Surrogate-model predictions

Formula	Method	Ideal work of separation [J/m²]
Pm-3m YPd3(110) on P63/mmc Tb(10-10)	ML-estimated r2SCAN+rVV10	3.63
barium trisulfide (001) [P-421m] on indium monoselenide (0001) [P-6m2]	ML-estimated r2SCAN+rVV10	0.18